Output of a DFT surrogate for real and hypothetical materials (not first-principles results).

V3Hf2F14 in P-1, triclinic was studied in ML-HSE06, where its high-frequency dielectric constant ε_∞ equals 2.2.